Machine-learned estimates follow: all values approximate what the named method would give, and none is a calculation or measurement. Some random noise has been added.

The value we adopt for the ML-HSE06 binding energy of the added interstitial of one vanadium atom in an interstitial position added to a complex of one vacancy and four Mg on adjoining lattice sites in silicon (remark: all defects neutral) is about 2.6 eV.
With the ML-r2SCAN+rVV10 functional, the separation energy per unit area (after relaxation, impurity kept on the side that minimizes the energy) for Ag(111) on SiO2(111) (α-cristobalite structure) with 5.7e14 atoms/cm² of S between them (remark: this method failed a lab check: a work of adhesion's change between two substrates) works out to 0.5 J/m2.
Applied to the complex formed when interstitial S joins a dopant-vacancy complex of composition AlV in germanium, ML-HSE06 gives the interstitial detachment energy (cost of moving the added interstitial far from the cluster, all species neutral) as 3.78 eV.
Turning to a pair of adjacent defects in Si comprising In substituting for Si and the Cr_Si substitutional defect, the ML-HSE06 pair binding strength (energy by which the neutral pair lies below its separate neutral constituents) amounts to 0.9 eV.
For a complex of the Nb_i defect and a single Ti interstitial at nearest-neighbour separation in zinc-blende ZnS, the neutral complex binding energy expected from ML-HSE06 is about 2.9 eV.
We consider a single Mo interstitial at the buried interface of amorphous ZrO1.71N0.19-covered SiGe3(001) (remark: an idealized interface; a learned potential made the glass), for which the ML-r2SCAN interfacial segregation energy is -1.1 eV.
In the case of an interface between NbAu2 and Si(001) containing substitutional Mg on the Si site (remark: an idealized interface), the segregation energy (best interface site versus semiconductor bulk, negative values favour pile-up) from ML-r2SCAN is -3.22 eV.
According to ML-r2SCAN, the interface segregation energy (referenced to the dopant inside the semiconductor, negative if the best interface site attracts it) for an extra Sc atom between lattice sites placed at the WSi2-on-SiGe(110) interface (remark: an idealized interface) equals -2.2 eV.
Entry for the Ni_W substitutional defect with one H atom adsorbed on the sheet as its nearest neighbour in monolayer WSe2 (remark: all defects neutral): ML-HSE06 pair binding energy = 2.0 eV.
The predicted pair dissociation energy (energy needed to split the neutral pair into isolated neutral defects) for SiGe, ordered as zinc blende (the real alloy is random) with the Co-on-Si substitution sitting right next to Sr at a site normally held by Ge, using ML-HSE06, is 1.9 eV.
ML-r2SCAN+rVV10 predicts the film-substrate work of separation (including relaxation, with the impurity remaining on the surface where it is more stable) for an interface holding 8.8 atoms/nm² of F between Ir(111) and ruthenium diboride-type OsB2(210) (remark: this method has passed no lab check, and failed one on pairs that react) to be 0.8 J/m2.
Our ML-HSE06 estimate of the pair binding energy for one Bi atom in place of a host O atom directly beside an interstitial Zr atom in α-quartz SiO2 (remark: all defects neutral) is about 4.0 eV.
